A fitted model's guesses for known or invented materials (not first-principles results):

We ran ML-DFT (r2SCAN) on SrHo2S4 [Pnma] (at 300 K) and found that its anharmonic phonon linewidth as a percentage of phonon frequency (weighted by heat capacity) is 2.1.